Estimates, from a fitted model

For each compound: ML-estimated volume per atom [Å³]; ML-estimated bulk modulus [GPa]; ML-estimated melting point [K]; ML-estimated thermal conductivity [W m⁻¹ K⁻¹]
V2Pt | 14.16 237 2000 12
Cu2P | 13.04 118 1200 37
TiSeAs | 17.97 98 1500 3.1
Zn3Cu | 13.76 98 890 140
CuSi5H5N3ClO2 | 13.58 26.6 760 3.1
GaH8C4OF3 (P2_1/m) | 9.93 11.5 300 1.5
TbH2CO | 10.38 67 1200 4.0
Pr2GeW2SO10 | 13.95 101 1500 1.7
F6H4O2ReI | 13.81 12.9 380 0.9
GdPtPb | 22.9 105 1700 6.6
Re2GePd2O8 | 11.96 130 1400 5.4
Na2ZnAsHO5 | 12.66 51 1000 2.0
CdCl3C5O5 | 18.75 9.6 430 2.0
InBiW2Se9 | 26.3 29.1 1000 0.8
LuSn2 (I4/mmm) | 24.9 67 1300 25
BaLi2RuO4 (P6_3cm) | 12.89 76 1400 2.6
HoNiAs | 17.81 109 1800 5.4
CaV2BNiH3O10 | 10.31 78 1100 2.2
Ge2Ir | 16.71 166 1400 18
Zr3Ir5 | 16.71 244 2500 10
Rb4Ba2P5O10 | 18.68 35.7 1200 1.3
CsEr(CO3)2 | 14.74 48.0 1300 1.6
SbClOF10 | 14.82 9.2 230 1.0
AgH5C3SIO | 14.34 11.5 480 0.9
Na2MoF6 | 14.16 34.9 950 2.6
Y5CuGe2 (P4/nnc) | 24.6 64 1600 1.7
K4Br7 | 35.3 12.4 630 1.0
La4Rh4Br5 | 27.0 42.3 1400 1.3
FeCl7SO8 | 19.61 15.3 370 1.8
HgH5C6Cl2O2 | 12.86 12.4 460 1.4
MnBiBr3 | 30.6 19.2 720 0.61
Zn0.95Mn0.05GeN2 | 11.52 184 1800 23